Estimates from a network trained on simulations for known or invented materials (not simulated directly).

We ran an ML model of a learned potential on amorphous Si52Y36Ti12 oxynitride with 33% N and found that its mass density ρm is 3.8 g/cm^3.